Neural-network predictions for known or invented materials (not first-principles results)

K2TeAt6 [P4/mnc] | ML-r²SCAN+rVV10 | effective hole mass: 0.98 m_0
C13H9ClF5N [Pc] | ML-r²SCAN+rVV10 | effective hole mass: 9.9 m_0
C9H16N2O4S [P2_1, monoclinic] | ML-r²SCAN+rVV10 | effective hole mass: 9.2 m_0
Ba4ScSbO8 [C2/c, monoclinic] | ML-DFT (r2SCAN) | effective hole mass: 4.2 m_0
Ca3Ce2ZrN6 [C2/m, monoclinic] | ML-DFT (r2SCAN) | effective hole mass: 1.29 m_0
Zn7Sb2O12 [C2/c, monoclinic] | ML-DFT (r2SCAN) | effective hole mass: 3.08 m_0
Ba2YCu2F11 [P3_2, trigonal] | ML-DFT (r2SCAN) | effective hole mass: 48 m_0
SrB2O6 [Cmc21] | ML-r²SCAN+rVV10 | effective hole mass: 4.5 m_0
BaSiSe3 [Cmce, orthorhombic] | ML-r²SCAN+rVV10 | effective hole mass: 0.88 m_0
B10H10F2O4S2 [P-1, triclinic] | ML-r²SCAN+rVV10 | effective hole mass: 5.4 m_0
Pb2GaSbS5 [Cmc2_1, orthorhombic] | ML-DFT (r2SCAN) | effective hole mass: 0.87 m_0
Na5InP4S13 [C2/m, monoclinic] | ML-DFT (r2SCAN) | effective hole mass: 2.96 m_0